Estimates from a network trained on simulations (not simulated directly):

ML-r2SCAN+rVV10 with HSE06 band edges run on InSb(110) [F4̄3m] grown on BaTe₃(001) [P4̄2₁m] finished: valence offset (film less substrate) = 1.0 eV
ML-r2SCAN+rVV10 with HSE06 band edges run on SrCN₂(011̄2) [R3̄m] grown on BiAlO₃(112̄0) [R3c] finished: valence offset (film less substrate) = 0.7 eV
ML-r2SCAN+rVV10 with HSE06 band edges run on F-43m ScPtSb(110) on Fm-3m KI(100) finished: valence offset (film less substrate) = 3.6 eV
ML-r2SCAN+rVV10 with HSE06 band edges run on SnTe(110) [Fm3̄m] grown on Ge(111) [Fd3̄m], lattice match 3 finished: valence offset (film less substrate) = 0.0 eV
ML-r2SCAN+rVV10 with HSE06 band edges run on P42/nmc HfO2(001) on Pca21 HfO2(100) finished: valence offset (film less substrate) = -0.3 eV
ML-r2SCAN+rVV10 with HSE06 band edges run on Bi₂SiO₅(100) [Cmc2₁] grown on Fe₂O₃(011̄2) [R3̄c] finished: valence offset (film less substrate) = -0.6 eV
ML-r2SCAN+rVV10 with HSE06 band edges run on Al₂O₃(0001) [R3̄c] grown on SnSe(100) [Pnma] finished: valence offset (film less substrate) = -2.9 eV
ML-r2SCAN+rVV10 with HSE06 band edges run on PbTiO₃(100) [Pm3̄m] grown on SrZrO₃(100) [Pm3̄m] finished: valence offset (film less substrate) = 0.7 eV
ML-r2SCAN+rVV10 with HSE06 band edges run on P42/mnm GeO2(110) on I-42d CuGaSe2(103) finished: valence offset (film less substrate) = -3.0 eV
ML-r2SCAN+rVV10 with HSE06 band edges run on Pm-3m RbCaF3(110) on Fddd Ag2SeO4(011) finished: valence offset (film less substrate) = -2.6 eV
ML-r2SCAN+rVV10 with HSE06 band edges run on P-3m1 CaMg2Sb2(0001) on I-42d CuBS2(103), fit 2 finished: valence offset (film less substrate) = 1.3 eV
ML-r2SCAN+rVV10 with HSE06 band edges run on Immm Na2PtO2(011) on I-43m Li3NbO4(100) finished: valence offset (film less substrate) = 2.5 eV